Learned estimates of DFT results (not calculations):

1. Sb14V7W18 (Fmmm): ML-r2SCAN, quasi-harmonic to first order mean linear thermal expansion at 300 K by r2SCAN 7.3 10⁻⁶/K